Output of a DFT surrogate for possibly hypothetical materials (not simulated directly).

crystal & symmetry & system & theory & remark & result \\
\hline
BiPt2SbS6 & P21/m & - & ML-r2SCAN meta-GGA & - & mh* 0.93 m₀ \\
a-Si₁₈.₄Ta₁₀.₅Mg₃.₉O₆₇.₁ & - & - & ML-HSE06 hybrid DFT & a learned potential made the glass & predicted bandgap with tail states 4.99 eV \\
Nb3Sn on Si(111), with segregated S & - & - & ML-r2SCAN meta-GGA & - & specific interfacial energy -0.06 J m⁻² \\
Au(111)/ZrSe₃ monolayer & - & - & ML-r²SCAN+rVV10 with HSE06 band edges & this method failed a lab check & electron injection barrier 0.34 eV \\
Mg₄AgBi₂SbPd₈ & Pm, monoclinic & - & ML-r2SCAN meta-GGA & - & bare plasma frequency ωpl 4.42 eV \\
Rb₂SnOCl₅ & Cmcm, orthorhombic & - & ML-r²SCAN+rVV10 and HSE06 & - & high-frequency relative permittivity 2.73 \\
a-Al₁₈.₈La₁₆.₃Zr₇.₇O₃₅.₅N₂₁.₇ & - & - & ML-r²SCAN+rVV10 & a learned potential made the glass & elastic modulus 108 GPa \\
Ni₇SnP₂ & I4/mmm, tetragonal & - & ML-r2SCAN meta-GGA & - & elastic shear modulus 69 GPa \\
Ta₆WS₇N & I4mm, tetragonal & N–S antisite pair, charge: 0 & ML-r2SCAN meta-GGA & - & formation energy of a close antisite pair 1.76 eV \\
TiRuAl & I4mm, tetragonal & (110) face & ML-r2SCAN meta-GGA & - & surface energy σ 1.91 J m⁻² \\
C₅H₄CuO₄ & P4₁2₁2, tetragonal & - & ML-r²SCAN+rVV10 & - & predicted VBM–CBM gap 1.79 eV \\
SiC & F-43m & Al on C's site & ML-HSE06 hybrid DFT & further charges may be stable & (0/+) thermodynamic transition level above the valence band edge 1.35 eV \\
CsKNd₂MnPbS₆ & P1̄, triclinic & - & ML-r2SCAN meta-GGA & - & optical dielectric constant calculated with r2SCAN 5.32 \\
CaS & F-43m & La on Ca's site, in the growth that favours it most & ML-r²SCAN with HSE06 band edges & further charges may be stable & ΔHf (EF = E_VBM + Eg/2) -0.25 eV \\
Zr₂Si & Pnma, orthorhombic & (210) face & ML-r²SCAN+rVV10 & - & WF 4.01 eV \\
HgₓZn₁₋ₓSe (x = 0.0625)/GaAs heterojunction, strained to InP (001) & - & - & ML-HSE06 + SOC & this method failed a lab check & band offset VBM(Hg₀.₀₆₂₅Zn₀.₉₃₇₅Se) − VBM(GaAs) -0.82 eV \\